Approximate values from a learned model (not first-principles results)

At the ML-r2SCAN+rVV10 level, glassy silicon boron oxynitride (Si₀.₅₇B₀.₄₃O₀.₇₁₄N₀.₇₁₄) (remark: a learned potential made the glass) shows a dens. of 2.36 g/cm3.
At the ML-r2SCAN level, melt-quenched amorphous Zr₀.₆₃Al₀.₃₇ (remark: a learned potential made the glass) shows a dens. of 5.41 g/cm3.
According to ML-r2SCAN+rVV10, amorphous Zn77C23 oxide (remark: a learned potential made the glass) has a dens. of 4.98 g/cm3.
According to ML-r2SCAN, amorphous Fe89Si7B2W2 (remark: a learned potential made the glass) has a dens. of 7.72 g/cm3.